Neither calculated nor measured, every value below is a machine-learned model's estimate of what the named method would find. Some random noise has been added.

In this work, the binding energy (separated minus paired, all defects neutral) for one Na atom in place of a host Si atom as a nearest neighbour of one B atom in an interstitial position in zircon, ZrSiO4 at the ML-predicted HSE06 level is about 9.45 eV.
Evaluating the neutral complex binding energy for the first-neighbour pair formed by an extra Zn atom between lattice sites and Nb at a site normally held by Ga in GaN (P63mc) with ML-predicted HSE06 gives 0.2 eV.
This section concerns the first-neighbour pair formed by Fe at a site normally held by La and a vacancy on the O sublattice in LaAlO3 (R-3c) (remark: all defects neutral), whose defect-pair binding energy in ML-predicted HSE06 is 0.93 eV.
Checked the ML-predicted HSE06 pair binding energy (neutral charge states, negative if unbound) for the Fe_i defect paired with N occupying one O site at nearest-neighbour distance in rutile TiO2 and got 3.2 eV.
In ML-predicted HSE06, the defect-pair binding energy (all species neutral, positive for attraction) associated with Zr occupying one Zn site immediately neighbouring substitutional Be on the Zn site in zinc-blende ZnSe is about 1.01 eV.
Method: ML-predicted HSE06; property: neutral-pair binding energy (positive when the pair is more stable than its separate neutral parts); structure: the W_i defect next to a single P atom replacing O in Si2N2O (Cmc21); value: 4.9 eV.
